# Estimates from a network trained on simulations for real and hypothetical materials

Calculations on rubidium sodium neptunium sulfide (Rb3NaNp3S8) in R-3m with ML-r2SCAN+rVV10 yield an average electron effective mass of 7 m_0.
With ML-RPBE, we obtain for GeBiTe(100) in P21/c a RPBE-calculated adsorption energy E_ads for CO of 0.1 eV.
With ML-r2SCAN+rVV10, we obtain for amorphous In41Sn23Zn18Zr18 oxide (remark: a learned potential made the glass) a material density of 6.3 g/cm^3.
Calculations on paired Ca-on-Ba and Ba-on-Ca antisites in barium calcium tungsten oxide in P21/c (charge: 0) with ML-r2SCAN meta-GGA yield an antisite pair formation energy (nearby sites) of 1.8 eV.
With ML-r2SCAN meta-GGA, we obtain for Y6Al2N in Fm-3m a G of 43 GPa.
Calculations on Mg replacing Y in yttrium molybdenum oxide (Y6MoO12) in R-3 (in the growth limit that most favours this defect) with ML-r2SCAN with HSE06 band edges (remark: further charges may be stable) yield an E_form (EF at midgap) of 1.3 eV.
With ML-r2SCAN+U, we obtain for Ba3Mn2O7 in I4/mmm a mh of 2.5 m_0.
Calculations on melt-quenched amorphous 72La2O3-28B2O3 (mol%) with ML-r2SCAN with HSE06's shift (remark: a learned potential made the glass; this method failed a lab check) yield an estimated optical gap E_opt from Tauc extrapolation of 5.4 eV.
Calculations on yttrium gold germanide (YAu4Ge6) in I-42m with ML-DFT (PBEsol) yield a bulk modulus B of 92 GPa.
With ML-r2SCAN meta-GGA, we obtain for the (10-14) surface of ZnIn in R-3m a surface energy γ of 0.5 J m⁻².
With ML-r2SCAN+U, we obtain for Mn2V3O8 in P4332 a G of 46 GPa.
Calculations on melt-quenched amorphous 34.4Ta2O5-25.6Ga2O3-40SnO2 (mol%) with ML-r2SCAN+rVV10 (remark: a learned potential made the glass) yield an energy of formation of -2.4 eV atom⁻¹.
With ML-r2SCAN and r2SCAN+rVV10, we obtain for francium palladium chloride (FrPdCl3) in Ibam an optical dielectric constant of 3.3.
With ML-r2SCAN meta-GGA, we obtain for the (111) surface of MgTl2Cd in Fm-3m a WF of 3.8 eV.
Calculations on the (100) surface plane of Fe2VGa intermetallic in Fm-3m with ML-r2SCAN meta-GGA yield a surface energy γ of 2.5 J m⁻².
With ML-r2SCAN meta-GGA, we obtain for La4Cr10FeB10Os in Pbam an estimated energy gap of 0.0 eV.
Calculations on an amorphous SiO2–HfO2 dielectric stack incorporating a layer of Ga–Be–O with cation fractions of 75% Ga and 25% Be with ML-r2SCAN meta-GGA (remark: a learned potential made the glass; this method failed a lab check; the HfO2 is largely crystalline) yield a Vth shift of 0.13 V.
Calculations on indium selenobromide in P21/c (300 K) with ML-r2SCAN+rVV10 yield a kL (no isotope scattering) of 0.7 W/(m K).
Calculations on europium cobalt oxide (Eu8Co4O15) in Pmmm with ML-r2SCAN meta-GGA yield an E_form of -2.6 eV atom⁻¹.
With ML-r2SCAN+rVV10, we obtain for Fm-3m TaC(100) on Pnma YFeO3(110) (remark: this method failed a lab check) a work of separation of 1.8 J m⁻².
With ML-r2SCAN meta-GGA, we obtain for Rb3BS3(11-1) in C2/c (from the bulk band edges) an ionization potential of 3.9 eV.
With ML-r2SCAN+rVV10, we obtain for amorphous Ta63Si28Ni9 oxide (remark: a learned potential made the glass) an energy of formation of -2.9 eV atom⁻¹.
With ML-r2SCAN+rVV10, we obtain for amorphous Si17As30Ca8Te45 (remark: a learned potential made the glass) a modulus of elasticity of 22 GPa.
With an ML model of the study of adsorption in HSE06+D4 (starting from r2SCAN+rVV10's structures), we obtain for the (100) surface plane of calcium zirconium chromium nitride (CaZr20Cr6N27) in Fm-3m an O* adsorption energy ΔE_ads (hybrid DFT, HSE06+D4) of -1.0 eV.
With ML-RPBE, we obtain for the (10-10) surface plane of ThNiPb intermetallic in P63mc an Ead of H using RPBE of -0.6 eV.
Calculations on wurtz-stannite AgCd2GaS4(100) deposited on rhombohedral Al2O3(01-12), fit 2 with ML-r2SCAN+rVV10 (remark: this method failed a lab check) yield a work of separation of 0.7 J m⁻².
Calculations on the (11-1) surface of Ca3MgSi2O8 in P21/c with ML-r2SCAN meta-GGA yield a surface energy γ of 1.2 J m⁻².
Calculations on paired Bi-on-Ta and Ta-on-Bi antisites in bismuth tantalum oxide (BiTa7O19) in P-6c2 (charge: 0) with ML-r2SCAN meta-GGA yield an antisite pair formation energy (nearby sites) of 2.2 eV.
Calculations on amorphous Ga14Se86 with ML-r2SCAN+D3 (remark: a learned potential made the glass) yield an estimated energy gap excluding band tails of 1.3 eV.
With ML-r2SCAN+rVV10 with HSE06 band edges, we obtain for Os(0001)/monolayer PdSe2 (remark: this method failed a lab check) a ΦBn of 1.1 eV.
With an ML model of a dielectric-dependent hybrid+SOC, we obtain for YAlxIn1−xO3 (x = 0.25)/SrHfxSn1−xO3 (x = 0.25), (001) orientation, at the in-plane lattice constant of KTa0.5Nb0.5O3 (remark: this method failed a lab check) a valence-band edge of YAl0.25In0.75O3 above that of SrHf0.25Sn0.75O3 of 0.8 eV.
With ML-r2SCAN meta-GGA, we obtain for a neutral Ge vacancy in zirconium germanide (ZrGe7) in Pmma (Ge-rich growth conditions) an E_form of 1.4 eV.